Rough figures, taken from calculations and perturbed at random

| compound | space group | case | functional | remark | result |
|---|---|---|---|---|---|
| baddeleyite-type HfO2 | - | N at an interstitial site directly beside a single Sn atom replacing Hf | approximate HSE06 | N_i can rearrange into a lower defect | stabilization energy of the pair in Sn_Hf(0) + N_i(+3) → Sn_Hf–N_i(+3) 0.5 eV |
| diamond | - | S_C-Si_C complex | approximate HSE06 | - | ε(0/-1) above the valence band maximum 4.54 eV |
| HfSiO4 | I41/amd | B_Si-V_O pair | approximate HSE06 | B_Si–v_O(-4) has rearranged away from the named sites; some electrons of B_Si–v_O(-4) may be the host's own; B_Si–v_O(-4) may not be converged | -1/-4 level below the conduction band minimum 0.54 eV |
| HfZrO4 | Pc | Ga on the Hf sublattice next to a vacancy left by a missing O atom, an ordered alloy | approximate HSE06 | - | fixed-charge binding energy for Ga_Hf(0) + v_O(+2) → Ga_Hf–v_O(+2) 0.52 eV |
| silicon | - | nearest-neighbor pair of substitutional S on the Si sublattice and a Ge atom occupying a Si site | approximate HSE06 | - | binding energy when E_F lies at the valence band's top -0.18 eV |
| β-Ga2O3 | - | complex of Al at a Ga site and Li at a Ga site | approximate HSE06 | - | binding energy evaluated at the conduction band's bottom -0.04 eV |
| cubic In2O3 | - | Al on the In sublattice directly beside one C atom in place of a host O atom | approximate HSE06 | Al_In–C_O(+6) may not be converged | ε(+6/+4) measured down from the conduction band edge 1.25 eV |
| wurtzite GaN | - | single Sn atom replacing Ga next to the Mg_Ga substitutional defect | approximate HSE06 | - | complex binding energy for total charge 0 0.61 eV |
| α-Al2O3 | - | substitutional Ca on the Al site adjacent to the Mg_Al substitutional defect | approximate HSE06 | the host may rearrange around Ca_Al–Mg_Al(+2) | fixed-charge binding energy for Ca_Al(+1) + Mg_Al(+1) → Ca_Al–Mg_Al(+2) 1.13 eV |
| α-quartz SiO2 | P3221 | C on O's site next to F on O's site | approximate HSE06 | the host may rearrange around C_O–F_O(+3); C_O–F_O(+3) may not be converged | binding energy for C_O(+2) + F_O(+1) → C_O–F_O(+3) -1.83 eV |
| 2H-MoS2 | - | P on S's site next to Ti on Mo's site | approximate HSE06 | - | binding energy (positive if they attract) (Fermi level at mid-gap) -0.76 eV |
| germanium | - | Ga substituting for Ge next to S on the Ge sublattice | approximate HSE06 | - | transition level above valence band (0/-1) 1.21 eV |
| BeO | - | +4 state of Si interstitial, wurtzite | approximate r2SCAN | In r2SCAN another form that isn't compact lies up to 0.5 eV below the one that the barrier counts from | migration enthalpy (within the (0 0 1) plane) 2.78 eV |
| monoclinic ZrO2 | P21/c | Cl_O-Sc_Zr pair | approximate HSE06 | - | binding energy (positive if they attract) (Cl_O(+1) + Sc_Zr(-1) → Cl_O–Sc_Zr(0)) 0.65 eV |
| zinc-blende GaAs | - | indium in place of one gallium atom paired with tellurium in place of one arsenic atom | approximate HSE06 | - | pair binding energy at total charge +1 -0.59 eV |
| 3C-SiC | F-43m | nearest-neighbour pair of the Al-on-Si substitution and a single O atom replacing C | approximate HSE06 | - | energy lowering upon pairing, Al_Si(-1) + O_C(+2) → Al_Si–O_C(+1) 1.86 eV |